Compound & Symmetry & Case & Theory & Remark & Result \\
\hline
a-SiO$_2$/a-HfO$_2$ interface with Nb–Ho oxide interlayer (cation ratio 75:25) & - & - & ML-r²SCAN & a learned potential made the glass; this method failed a lab check; the HfO2 is largely crystalline & threshold shift -0.146 V \\
SrSn$_{0.25}$Ti$_{0.75}$O$_3$/strontium hafnate heterojunction (substrate: K$_{0.5}$Na$_{0.5}$NbO$_3$(001)) & - & - & an ML model of a dielectric-dependent hybrid + spin-orbit coupling & this method failed a lab check & electron barrier from the first layer into the second 2.17 eV \\
YIr6Si4 & P-6m2 & - & ML-r²SCAN & - & energy of formation -0.92 eV per atom \\
Hf$_4$ZnAlC$_2$ & P$\bar{6}$m2 & - & ML-r²SCAN & - & estimated band gap 0.00 eV \\
La$_{0.5}$Bi$_{0.5}$ScO$_3$/KTa$_{0.75}$Nb$_{0.25}$O$_3$ heterojunction (substrate: Sr$_{0.5}$Ca$_{0.5}$GeO$_3$(001)) & - & - & an ML model of a dielectric-dependent hybrid + spin-orbit coupling & this method failed a lab check & electron barrier from the first layer into the second -1.39 eV \\
monolayer tin monoxide/hafnium ditelluride interface & - & - & ML-r2SCAN+rVV10 & - & unrelaxed work of separation 0.20 J/m² \\
monolayer hafnium diselenide/zinc(0001) interface & - & - & ML-r2SCAN+rVV10 & - & unrelaxed work of separation 0.49 J/m² \\
Zr2RhAg & Amm2 & - & ML-r²SCAN & - & plasma frequency 3.13 eV \\
SrMg$_2$NiH$_8$ & P$\bar{1}$ & - & ML-r²SCAN & - & mean electron mass 0.65 electron masses \\
amorphous Zr0.7P0.3O1.31N0.56 on Ge & - & - & ML-r2SCAN with hybrid band edges & a learned potential made the glass; this method failed a lab check & electron barrier 1.94 eV \\
ruthenium diboride/zinc oxide (0001) interface & - & - & ML-r²SCAN & - & interface energy 0.57 J/m² \\
Sc$_6$Pd$_7$Ge$_{16}$ & Fm$\bar{3}$m & neutral Sc vacancy (V$_\text{Sc}$), Sc-rich & ML-r²SCAN & - & defect formation energy 2.59 eV \\
ScIn$_{31}$O$_{48}$(4$\bar{1}$$\bar{3}$2) surface & R3 & - & ML-r²SCAN & - & ionization potential 6.25 eV \\
Ni$_2$IrPb(110) surface & F$\bar{4}$3m & - & ML-r²SCAN & - & work function 4.41 eV \\
Cl dissolved in Ag at 450 K & - & - & ML-r²SCAN & - & free energy of segregation to grain boundaries -0.53 eV \\
HfTi/hafnium silicate & - & - & ML-r²SCAN & a learned potential made the glass & unrelaxed work of separation 3.30 J/m² \\
cubic barium oxide (100)/B2 TiTc(111) junction, fit 3 & - & - & ML-r2SCAN+rVV10 & this method failed a lab check & work of separation 1.89 J/m² \\
CaLaAgTe$_3$ & P2$_1$/m & substitutional Tm impurity at the Ca site (Tm$_\text{Ca}$) & ML-r2SCAN+rVV10 with HSE06 band edges & further charges may be stable; 4f levels left out & transition level above valence band (+1/0) 1.20 eV \\
Ag2Ga2SeS3 & C2 & Mg on Ga's site, in the growth that favours it most & ML-r2SCAN with HSE06 band edges & further charges may be stable & formation energy with Fermi level in mid gap 0.42 eV \\
TeS & P1 & - & ML-r2SCAN+rVV10 & - & hole mass 0.52 m_e \\
Zn4SnO5 & Pmn21 & Sn on Zn's site, in the growth that favours it most & ML-r2SCAN with HSE06 band edges & further charges may be stable & formation energy with Fermi level in mid gap 1.04 eV \\
BeCd$_4$Te$_5$ & I$\bar{4}$m2 & neutral Te vacancy (V$_\text{Te}$), Te-rich & ML-r2SCAN+rVV10 & - & defect formation energy 2.45 eV \\
C$_{10}$H$_8$Cl$_2$Mn & C2/c & - & ML-r2SCAN+rVV10 & - & shear modulus 7.3 GPa \\
YTl$_2$F$_4$ & I4/mmm & - & ML-r²SCAN & - & estimated band gap 0.00 eV \\